compound; space group; case; method; remark; result
CdNa2SiSe3S (010) surface; Pmn21; -; ML-r²SCAN; -; ionization potential (IP) 4.8 eV
Zn3Ge3SbAs2P3; R3m; -; ML-GW (G0W0@HSE06); -; estimated band gap Eg 0.7 eV
Zr5Si3 on N-terminated diamond(001); -; -; ML-r²SCAN; -; interfacial energy 2.0 J/m2
GaP(110)/LaOS(201) interface; -; -; ML-r2SCAN+rVV10 with HSE06 band edges; -; valence-band offset (GaP minus LaOS) 0.0 eV
non-crystalline 79SiO2-18BaO-3ZrO2 (mol%); -; -; ML-r2SCAN with HSE06's shift; "a learned potential made the glass; this method failed a lab check"; estimated Tauc gap 6.2 eV
ZnTe/Al0.4375Ga0.5625As0.3125Sb0.6875 on ZnTe(001); -; -; ML-HSE06 + SOC; this method failed a lab check; valence-band offset (ZnTe minus Al0.4375Ga0.5625As0.3125Sb0.6875) -0.5 eV
Gd14H34N12O12Se4; P-1; -; ML-r2SCAN+rVV10; -; effective mass of a hole (m*h) 4 m0
Pd2AgAu; R3m; -; ML-r²SCAN; without LO-TO splitting; highest Γ-point phonon frequency 200 cm^-1
MoYN3; C2/c; -; ML-r²SCAN; -; static relative permittivity 17
In2GeSe4; Pnma; Se on In's site, in the growth that favours it most; ML-r2SCAN with HSE06 band edges; further charges may be stable; defect formation energy at mid-gap 1.8 eV
Ca11Rh4In9; Cmmm; -; ML-GGA-PBEsol; -; estimated band gap Eg 0.0 eV
Hf5Se4 (110) surface; I4/m; -; ML-RPBE; -; RPBE-calculated hydrogen adsorption energy ΔE_H* -0.2 eV
Sr3Ir4Cd7; Immm; (013) surface; ML-r²SCAN; -; surface energy σ 0.9 J/m2
Cu16NbSc; P3m1; -; ML-r²SCAN; -; estimated band gap Eg 0.0 eV
AlIn7Fe8Te8O48 (10-10) surface; P3; -; ML-r²SCAN; -; surface energy σ 1.2 J/m2
Au4Ag2Pd; Cmmm; -; ML-r2SCAN, quasi-harmonic to first order; -; r²SCAN orientation-averaged coefficient of linear thermal expansion at 300 K 18 10⁻⁶/K